Surrogate-model predictions

- 4H-silicon carbide, Nb_i diffusion, q = +4: estimated r2SCAN migration barrier 2.26 eV
- argutite (germanium dioxide), F–C defect pair (F_O–C_i): surrogate HSE06 (remark: shallow levels aren't counted) transition level below conduction band (+3/+2) 2.02 eV